Estimates for ideal, clean interfaces

We ran estimated r2SCAN+rVV10 on the monoclinic ScNbO4 (110)/cubic Dy2O3 (110) interface and found that its W_sep is 2.75 J/m².
We ran estimated r2SCAN+rVV10 on the cubic HfN (100)/cubic CdTe (100) interface (remark: this method failed a lab check: work of separation) and found that its W_sep is 1.05 J/m².
When the body-centered tetragonal In (101)/orthorhombic SiS2 (100) interface is calculated with estimated r2SCAN+rVV10 (remark: this method failed a lab check: work of separation), the W_sep is 0.19 J/m².
When Pbam Ca2SnO4(010) on F-43m BAs(111)B is calculated with estimated r2SCAN+rVV10, the W_sep is 2.76 J/m².